Machine-learning estimates, not calculations

Q: What does ML-HSE06 give for a lithium–lithium defect pair (Li<sub>i</sub>–Li<sub>Cd</sub>) in cadmium(II) telluride?
A: The pairing energy (Fermi level at the valence band maximum, energy cost of separating the pair) is 0.48 eV.

Q: What does ML-estimated HSE06 give for a zinc–sodium defect pair (ZnGa–NaGa) in gallium(III) arsenide?
A: The pairing energy ((Na<sub>Ga</sub>–Zn<sub>Ga</sub>) (q = -2) formed from Na<sub>Ga</sub> (q = -1) + Zn<sub>Ga</sub> (q = -1), energy cost of separating the pair) is -0.12 eV.

Q: What does ML-predicted HSE06 give for C on Zr's site next to interstitial K in HfZrO4 [Pc] (an ordered alloy)?
A: The pairing energy ((C<sub>Zr</sub>–K<sub>i</sub>) (q = -4) formed from C<sub>Zr</sub> (q = -4) + K<sub>i</sub> (q = 0), energy cost of separating the pair) is 2.27 eV.

Task: estimate the estimated HSE06 result for a sulfur–niobium defect pair (SO–NbGa) in beta-gallia [No. 12].
Answer: pairing energy ((Nb<sub>Ga</sub>–S<sub>O</sub>) (q = +4) formed from Nb<sub>Ga</sub> (q = +2) + S<sub>O</sub> (q = +2), energy cost of separating the pair) -1.13 eV